# ML estimates

[ML-r2SCAN+rVV10] C5H4I2Ag3N3 [P2_1/m, #11]: distance to the next conduction band = 0.0 eV
[ML-r2SCAN+rVV10] K2HgHBr5 [Cmc21]: distance to the next conduction band = 0.9 eV
[ML-r2SCAN+rVV10] Zn3AsIF2 [Pm, #6]: distance to the next conduction band = 1.3 eV
[ML-DFT (r2SCAN)] antiperovskite Na3HSe: distance to the next conduction band = 1.0 eV
[ML-r2SCAN+rVV10] K12Hg2B3N6Cl7 [Pm, #6]: distance to the next conduction band = 0.6 eV
[ML-DFT (r2SCAN)] H2MgCr2O8 [Amm2]: distance to the next conduction band = 0.0 eV
[ML-r2SCAN+rVV10] CsRbCdCu2Cl6 [P-1, #2]: distance to the next conduction band = 1.3 eV
[ML-DFT (r2SCAN)] KSiNi2HIrO7 [P2/c, #13]: distance to the next conduction band = 0.1 eV
[ML-r2SCAN+rVV10] Na5Sc2Ag5Te8 [Immm]: distance to the next conduction band = 0.1 eV
[ML-r2SCAN+rVV10] C12H17NO3Cr [P-1, #2]: distance to the next conduction band = 0.0 eV
[ML-r2SCAN+rVV10] C4H6FeBr3O5 [Pnma, #62]: distance to the next conduction band = 0.0 eV
[ML-r2SCAN+rVV10] FrLi2AsS4 [I-4, #82]: distance to the next conduction band = 2.1 eV
[ML-DFT (r2SCAN)] petalite (LiAlSi4O10): distance to the next conduction band = 1.1 eV
[ML-DFT (r2SCAN)] Ag2SbF5 [Cmcm, #63]: distance to the next conduction band = 0.6 eV
[ML-DFT (r2SCAN)] K2Sr2(CO3)3 [R3, #146]: distance to the next conduction band = 0.9 eV
[ML-DFT (r2SCAN)] LiAcAsH [P4/nmm, #129]: distance to the next conduction band = 0.9 eV
[ML-r2SCAN+rVV10] (NH4)2PtCl6 [P2_1/c, #14]: distance to the next conduction band = 0.1 eV
[ML-r2SCAN+rVV10] C6H14Y2I8N2O4S2 [P2_1, #4]: distance to the next conduction band = 0.0 eV
[ML-DFT (r2SCAN)] Sr7SnO9 [I41md]: distance to the next conduction band = 1.4 eV
[ML-DFT (r2SCAN)] TlIn2F7 [Cmmm, #65]: distance to the next conduction band = 1.5 eV
[ML-DFT (r2SCAN)] BaLaCuSe2O [Pnma, #62]: distance to the next conduction band = 0.1 eV
[ML-DFT (r2SCAN)] Rb2Si2O5 [Cc]: distance to the next conduction band = 1.7 eV
[ML-r2SCAN+rVV10] K7Mg3InS8 [P321, #150]: distance to the next conduction band = 1.0 eV
[ML-DFT (r2SCAN)] K4Hg3H10 [I4/mmm, #139]: distance to the next conduction band = 0.3 eV
[ML-r2SCAN+rVV10] C2H7N3O [P2_1/c, #14]: distance to the next conduction band = 0.0 eV
[ML-DFT (r2SCAN)] Sr2ZnInO5 [P1, #1]: distance to the next conduction band = 1.9 eV
[ML-r2SCAN+rVV10] Gd2Te3 [Immm, #71]: distance to the next conduction band = 0.6 eV
[ML-r2SCAN+rVV10] alpha-BaB2O4: distance to the next conduction band = 0.9 eV
[ML-r2SCAN+rVV10] Ba2CdCl6 [P2_1/c, #14]: distance to the next conduction band = 0.3 eV
[ML-r2SCAN+rVV10] ordered K0.25Rb0.75InBr4 [P1, #1]: distance to the next conduction band = 0.6 eV
[ML-r2SCAN+rVV10] C26H24Sb2O4 [P-1, #2]: distance to the next conduction band = 0.1 eV
[ML-DFT (r2SCAN)] Na2Zn5P4 [Cmcm]: distance to the next conduction band = 0.2 eV